Estimated by a model fitted to DFT

- wurtzite GaN (P63mc), Be on Ga's site next to Si on N's site: ML-HSE06 pair binding energy ((Be<sub>Ga</sub>-Si<sub>N</sub>)<sup>0</sup> from Be<sub>Ga</sub><sup>-1</sup> + Si<sub>N</sub><sup>+1</sup>, isolated defects minus complex) 1.37 eV
- zinc-blende ZnSe, Si diffusing interstitially, charge state +4: ML-estimated HSE06 migration barrier 1.87 eV
- monoclinic HfO<sub>2</sub>, Cu–F defect pair (Cu<sub>Hf</sub>–F<sub>O</sub>): estimated HSE06 pair binding energy ((Cu<sub>Hf</sub>-F<sub>O</sub>)<sup>-1</sup> from Cu<sub>Hf</sub><sup>-2</sup> + F<sub>O</sub><sup>+1</sup>, isolated defects minus complex) 1.13 eV
- β-Ga<sub>2</sub>O<sub>3</sub>, W diffusing interstitially, charge state +2: surrogate HSE06 migration barrier 1.34 eV